Machine-learning estimates, not calculations

Compound  Functional  Remark  Result
P63/mmc Re(0001) on P63/mmc Hf(10-10)  surrogate r²SCAN+rVV10  -  interface separation energy 4.74 J/m²
SnO2(101) on AlF3(0001)  surrogate r²SCAN+rVV10  -  interface separation energy 1.53 J/m²
Pd(001) in contact with WSi2(001)  surrogate r²SCAN+rVV10  this method has passed no lab check, and failed one on pairs that react  work of interfacial separation per unit area 4.84 J/m²
P42/mnm RuO2(101) on Fd-3m LaRh2(110)  surrogate r²SCAN+rVV10  -  interface separation energy 3.04 J/m²
NaBr(100) on MgS(100)  surrogate r²SCAN+rVV10  -  interface separation energy 0.23 J/m²
LiZn(110) on YF3(010)  surrogate r²SCAN+rVV10  this method failed a lab check: work of separation  interface separation energy 0.71 J/m²
Fe4N(100) on YGa2(0001)  surrogate r²SCAN+rVV10  -  interface separation energy 3.37 J/m²
Pm-3m TmIn3(111) on Fm-3m Ag(111)  surrogate r²SCAN+rVV10  -  interface separation energy 1.82 J/m²
SrCaSi(100) on rhombohedral Al2O3(01-12)  surrogate r²SCAN+rVV10  -  interface separation energy 1.12 J/m²
Cu3Al(021) on AgAlS2(110)  surrogate r²SCAN+rVV10  this method failed a lab check: work of separation  interface separation energy 1.43 J/m²
Co2Si(100) on tetragonal HfO2(100)  surrogate r²SCAN+rVV10  this method failed a lab check: work of separation  interface separation energy 2.14 J/m²
TiC(100) on PdAs2(100)  surrogate r²SCAN+rVV10  -  interface separation energy 1.61 J/m²
Ru(0001) in contact with Al-terminated AlB2(0001)  surrogate r²SCAN+rVV10  this method has passed no lab check, and failed one on pairs that react  work of interfacial separation per unit area 4.62 J/m²
CrO2(101) on TbHg(100)  surrogate r²SCAN+rVV10  -  interface separation energy 4.59 J/m²
HfMo2(111) on K2S(111)  surrogate r²SCAN+rVV10  this method failed a lab check: work of separation  interface separation energy 1.41 J/m²
P63/m Nb3Te4(10-10) on Fm-3m ScAs(100)  surrogate r²SCAN+rVV10  -  interface separation energy 0.96 J/m²